Machine-learning estimates, not calculations

crystal, space group, case, theory, result
monoclinic GaInO4Zn, "P2/m, no. 10", "pair made of Hf at the In position and Sr at the In position, atomically ordered alloy", ML-predicted hybrid DFT (HSE06), pair binding energy (positive means attraction) for neutral pair from neutral constituents 3.01 eV
monoclinic O2Zr, "P2_1/c, no. 14", pair made of Ta at the Zr position and Li in an interstitial position, surrogate hybrid DFT (HSE06), pair binding energy (positive means attraction) for Ta(Zr)[+] + Li(i)[+] -> (Ta(Zr)–Li(i))[2+] -0.09 eV
4H-CSi, -, pair made of Ba at the Si position and Ga at the Si position, surrogate hybrid DFT (HSE06), pair binding energy (positive means attraction) for Ba(Si)[-] + Ga(Si)[-] -> (Ba(Si)–Ga(Si))[2-] -0.15 eV
alpha-Al2O3, R-3c, Sb on Al's site next to Ti on Al's site, ML-estimated hybrid DFT (HSE06), pair binding energy (positive means attraction) for neutral pair from neutral constituents 0.4 eV
cubic In2O3, -, pair made of Zn at the In position and K in an interstitial position, ML-estimated hybrid DFT (HSE06), pair binding energy (positive means attraction) for Fermi level at the host's own trapped hole's level -0.07 eV
wurtzite AlN, P63mc, As on N's site next to In on Al's site, ML-estimated hybrid DFT (HSE06), pair binding energy (positive means attraction) for As(N)[2+] + In(Al)[0] -> (As(N)–In(Al))[2+] 0.23 eV
m-HfO2, -, pair made of Mn at the Hf position and F in an interstitial position, ML-estimated hybrid DFT (HSE06), pair binding energy (positive means attraction) for Mn(Hf)[+] + F(i)[0] -> (Mn(Hf)–F(i))[+] 0.54 eV
wurtzite GaN, P63mc, Br on N's site next to I on N's site, ML-predicted hybrid DFT (HSE06), pair binding energy (positive means attraction) for Br(N)[0] + I(N)[2+] -> (Br(N)–I(N))[2+] 0.09 eV
rocksalt MgO, -, pair made of Hf at the Mg position and C in an interstitial position, ML-estimated hybrid DFT (HSE06), pair binding energy (positive means attraction) for Fermi level at the conduction band minimum 1.71 eV
zincblende SeZn, -, pair made of Mg at the Zn position and P at the Se position, surrogate hybrid DFT (HSE06), pair binding energy (positive means attraction) for Fermi level at the valence band maximum 0.23 eV
diamond (C), -, pair made of a substitutional B atom and Mn in an interstitial position, ML-estimated hybrid DFT (HSE06), pair binding energy (positive means attraction) for neutral pair from neutral constituents 5.64 eV
fluorite CeO2, -, pair made of K in an interstitial position and Mn in an interstitial position, surrogate hybrid DFT (HSE06), pair binding energy (positive means attraction) for K(i)[+] + Mn(i)[3+] -> (K(i)–Mn(i))[4+] -0.11 eV